Estimated by a model fitted to DFT

- 2H-MoS2, Si on the Mo sublattice as a nearest neighbour of substitutional P on the Mo site: ML-estimated HSE06 (remark: shallow levels aren't counted) transition level for -1/-2 relative to the VBM 0.76 eV